Surrogate-model predictions

Crystal & Symmetry & Case & Theory & Result \\
\hline
cubic BAs & F-43m & Fe on B's site next to Hf on B's site & ML-HSE06 & binding energy (positive if they attract) (Fe_B(-1) + Hf_B(+1) → Fe_B–Hf_B(0)) 0.54 eV \\
monoclinic HfO2 & P21/c & Fe atom occupying a Hf site next to a Zr atom occupying a Hf site & ML-predicted HSE06 & binding energy of the pair in charge state 0 0.03 eV \\
alpha-Al2O3 & R-3c & interstitial Na paired with the Zr-on-Al substitution at nearest-neighbour distance & ML-predicted HSE06 & complex binding energy, Zr_Al(-1) + Na_i(+1) → Zr_Al–Na_i(0) 1.26 eV \\
bulk hexagonal BN & - & Mn interstitial paired with the N_B substitutional defect at nearest-neighbour distance & estimated HSE06 & complex binding energy for total charge +1 3.12 eV \\